# Learned estimates of DFT results for real and hypothetical materials (not simulated directly)

Task: estimate the ML-HSE06, on the structure from r²SCAN result for Sr3Y(BO3)3 (BOYS) in R-3.
Answer: optical dielectric constant ε_∞ calculated with HSE06 2.90

Q: What does ML-r2SCAN give for Mg14Ge17N32 in P1?
A: The high-frequency dielectric constant is 4.71.